According to ML-r2SCAN+rVV10, the Ag(111)/TaC(001) (rock salt type) interface (remark: this method failed a lab check) has a separation work of 1.69 J/m².